# Learned estimates of DFT results (not first-principles results)

When I on Te's site in CdTe (P63mc) is calculated with ML-HSE (remark: further charges may be stable), the charge-state transition level (0/−) referenced to the VBM is 1.89 eV. When amorphous Si39Al28Y22B11 oxynitride with 40% N is calculated with ML-r²SCAN+rVV10 (remark: a learned potential made the glass), the density ρ is 3.43 g/cm³. When a (1 1 0)-oriented surface of monoclinic SrNb2O6 is calculated with ML-r²SCAN, the surface energy per unit area is 0.93 J m⁻². When a (0001)-oriented surface of Zn3S8 (R-3, no. 148) is calculated with ML-RPBE, the RPBE adsorption energy of CO is -0.28 eV. We ran ML-r²SCAN+rVV10, quasi-harmonic to first order on BaBe2P2 (I4/mmm, no. 139) and found that its mean linear thermal expansion coefficient at 300 K from r2SCAN is 13.0 ppm/K. We ran ML-r²SCAN on Ca2Sn3O8 (R-3m, no. 166) and found that its ε_elec from r2SCAN is 3.43. We ran ML-r²SCAN on KTaOCl4 (C2, no. 5) (remark: without LO-TO splitting) and found that its highest phonon wavenumber at q = 0 (without LO–TO splitting) is 738 1/cm. We ran ML-r²SCAN on Cr and W on each other's sites in WCrIr2 (Fm-3m) (charge: 0) and found that its formation energy of a close antisite pair is -0.07 eV. We ran ML-r²SCAN+rVV10 on double-layer TiNbS4 (remark: this method failed a lab check) and found that its energy per unit area required to separate the layers is 0.349 J m⁻². When interstitial indium diffusion in Ga3InP4 (I-42m, no. 121) (ion charge: 3, path: the easiest) is calculated with ML-r²SCAN on a learned potential's paths, the activation energy for migration is 0.86 eV. When Ca4Cd3BiO12 (P4_2/mnm, no. 136) is calculated with ML-r²SCAN, the estimated energy gap is 0.00 eV. When the (01-1) surface of BiNb2O7 (P1) is calculated with ML-r²SCAN, the E_vac − E_VBM is 6.99 eV. When a (1 0 0)-oriented surface of BaNiGa (P2_13, no. 198) is calculated with ML-r²SCAN, the surface energy per unit area is 0.76 J m⁻². When a (2 1 0)-oriented surface of HgMoSi (Pnma, no. 62) is calculated with ML-BEEF-vdW, on RPBE's structures, the BEEF-vdW adsorption energy of CO is -1.30 eV. When MgC4O4Cl6 (P-1, no. 2) is calculated with ML-r²SCAN+rVV10 and HSE06, the ε_inf is 2.56. When LiNdP4O12 (C2/c, no. 15) is calculated with ML-r²SCAN, the hole eff. mass is 15.8 m₀. When AuAl2(111)/single-layer SnSe is calculated with ML-r²SCAN+rVV10, the ideal work of separation (unrelaxed) is 1.16 J m⁻². We ran ML-HSE06 with spin–orbit coupling on the junction between GaAsSb (Sb content 75%) and AlGaSb (Al content 93.75%), (001) orientation, at the in-plane lattice constant of AlSb (remark: this method failed a lab check) and found that its CBM of Al0.9375Ga0.0625Sb relative to GaAs0.25Sb0.75 is 0.85 eV. When LaSc3(BO3)4 (C2/c, no. 15) (for T = 300 K) is calculated with ML-r²SCAN, the isotopically pure κ_ph is 2.73 W/(m·K). We ran ML-r²SCAN on a dilute S impurity in body-centered cubic Mo and found that its solution energy E_sol (elemental solute reference) is 1.24 eV. When Na5Cr3F14 (P2_1/c, no. 14) is calculated with ML-r²SCAN+U, the hole eff. mass is 32.2 m₀. We ran ML-HSE on FeIn3Sn2O10 (P21) and found that its estimated energy gap is 2.88 eV. When the B_Y–Y_B double antisite in YNbB4 (P6/mmm, no. 191) (charge: 0) is calculated with ML-r²SCAN, the formation energy of a close antisite pair is 11.41 eV. When Ti9Ga11Ag4Pd6Au18 (Cmcm, no. 63) is calculated with ML-HSE, the estimated energy gap is 0.00 eV.